ML estimates for real and hypothetical materials:

ML-r2SCAN predicts that hexagonal Au1 Ce1 Ge1 (#189) has a largest sphere-integrated spin magnetic moment of 0.97 Bohr magnetons.
ML-r²SCAN+rVV10 shifted to the HSE06 gap gives trigonal Br6 Li1 Sc1 Sr1 (#163) a photovoltaic efficiency limit of a 0.5 μm film from direct optical transitions of 0.0 %.